These calculated values have been blurred a little, so none is exact.

For the SnSe/GaSe vdW heterojunction (remark: this method failed a lab check: barrier for holes), we find the approximate r²SCAN+rVV10 with HSE06 band edges ΔEv (GaSe relative to SnSe) to be about -1.40 eV.
The predicted ΔEv (MoSi₂N₄ relative to Bi₂Se₃) for the Bi₂Se₃/MoSi₂N₄ vdW heterojunction (remark: this method failed a lab check: barrier for holes), using approximate r²SCAN+rVV10 with HSE06 band edges, is 0.70 eV.
The approximate r²SCAN+rVV10 with HSE06 band edges ΔEv (ZrNCl relative to HfS₂) for the HfS₂/ZrNCl vdW heterojunction (remark: this method failed a lab check: barrier for holes) is -0.3 eV.
Entry for the PtSTe/PtTeSe vdW heterojunction (remark: this method failed a lab check: barrier for holes): approximate r²SCAN+rVV10 with HSE06 band edges ΔEv (PtTeSe relative to PtSTe) = about -1.0 eV.
Our approximate r²SCAN+rVV10 with HSE06 band edges estimate of the ΔEv (GaSe relative to BiOCl) for the BiOCl/GaSe vdW heterojunction (remark: this method failed a lab check: barrier for holes) is about 1.64 eV.
Evaluating the ΔEv (In₂Se₃-tet relative to HgI₂) for the HgI₂/In2Se3-tet vdW heterojunction (remark: this method failed a lab check: barrier for holes) with approximate r²SCAN+rVV10 with HSE06 band edges gives 0.40 eV.
The table lists the approximate r²SCAN+rVV10 with HSE06 band edges ΔEv (WSi₂N₄ relative to WTeSe) for WTeSe on WSi2N4 (remark: this method failed a lab check: barrier for holes) as about -0.72 eV.
The approximate r²SCAN+rVV10 with HSE06 band edges functional places the ΔEv (Bi₂Te₃ relative to BiOBr) for BiOBr on Bi2Te3 (remark: this method failed a lab check: barrier for holes) at 2.6 eV.
If you need the ΔEv (SnS₂ relative to Bi₂Te₂S) for the Bi₂Te₂S/SnS₂ vdW heterojunction (remark: this method failed a lab check: barrier for holes), approximate r²SCAN+rVV10 with HSE06 band edges gives -2.1 eV.
This section concerns BN on WTeS (remark: this method failed a lab check: barrier for holes), whose ΔEv (WTeS relative to BN) in approximate r²SCAN+rVV10 with HSE06 band edges is 0.86 eV.
For the ΔEv (HgI₂ relative to GaTe) of the GaTe/HgI₂ vdW heterojunction (remark: this method failed a lab check: barrier for holes), approximate r²SCAN+rVV10 with HSE06 band edges yields -0.74 eV.
The short answer is that the approximate r²SCAN+rVV10 with HSE06 band edges ΔEv (Mo₀.₅W₀.₅Se₂ relative to HfSeS) for the HfSeS/Mo₀.₅W₀.₅Se₂ vdW heterojunction (remark: this method failed a lab check: barrier for holes) is about 0.9 eV.
